Learned estimates of DFT results for known or invented materials (not first-principles results).

According to ML-HSE06 with spin–orbit coupling, the GaAs/ZnCdS (Zn fraction 0.375) interface on InP(001) (remark: this method failed a lab check) has a VBO (first layer − the second layer) of 1.40 eV.

According to an ML model of a dielectric-dependent hybrid with spin–orbit coupling, the NaSbO3/KTaO3 interface on Sr0.5Pb0.5TiO3(001) (remark: this method failed a lab check) has a CBO (second layer − the first layer) of 1.09 eV.

At the ML-r2SCAN level, Li4La3Al4Si16 in P4/mmm shows a predicted energy band gap of 0.00 eV.

According to ML-r2SCAN, K3LiZn2H8 in P-3m1 has a ΔH_f of -0.30 eV atom⁻¹.